Values estimated by a neural network for known or invented materials:

We ran ML-r2SCAN+rVV10 on ThGe2 (space group P6/mmm) and found that its bulk modulus K is 101 GPa.